Fm-3m NaF(100) on P4mm BaTiO3(110) by ML-r²SCAN+rVV10 with HSE06 band edges -> CBO (film relative to the substrate) 2.9 eV
rhombohedral BiScAl2O6 (R3) by ML-r2SCAN meta-GGA -> ab-plane effective electron mass 1.0 m_0
orthorhombic Lu3B5O12 (Pmna), vanadium at the Lu position, at the allowed chemical potentials that minimize its formation energy by ML-r²SCAN with HSE06 band edges (remark: further charges may be stable) -> formation energy at the VBM for charge state -1 5.4 eV
monoclinic VGdS5 (P21/m) by ML-r²SCAN+rVV10 -> F_vib including zero-point energy at 50 K 42 meV atom⁻¹